Surrogate-model predictions

GaP, pair made of Zr at the Ga position and Cd at the Ga position (Zr(Ga)–Cd(Ga)) by ML-estimated HSE06 hybrid DFT -> complex binding energy (energy released on pairing) for Cd(Ga)^{-1} + Zr(Ga)^{0} -> (Cd(Ga)-Zr(Ga))^{-1} 0.13 eV
cassiterite (SnO2), pair made of Zn at the Sn position and B at the Sn position (Zn(Sn)–B(Sn)) by surrogate HSE06 hybrid DFT -> complex binding energy (energy released on pairing) for neutral defects 1.36 eV